Output of a DFT surrogate (not simulated directly):

| Formula | Space group | Theory | Interband ε2 (5 eV) |
|---|---|---|---|
| AuBaGa | #129 | ML-r2SCAN+rVV10 | 5.18 |